Estimates, from a fitted model

# ML-estimated ionization energy [eV]; ML-estimated volume modulus [GPa]; ML-estimated static dielectric constant ε_s; ML-estimated volume per atom [Å³]; ML-estimated melting point [K]
EuZnBiF 3.71, 47.5, 18.6, 22.5, 1200
Cd3SnI8 6.33, 17.7, 15.0, 37.8, 660
CsCa0.95Tm0.05Br2.4I0.6 6.63, 15.9, 7.4, 38.5, 1000
CeN2P2 4.58, 110, 18.9, 14.73, 1800
HfH4 [P2/c] 5.70, 93, 15.3, 7.71, 1100